| Compound | Space group | Theory | Largest atomic moment [μB] |
|---|---|---|---|
| Co₂AlSbO₆ | R3, No. 146 | ML-r²SCAN+U | 2.57 |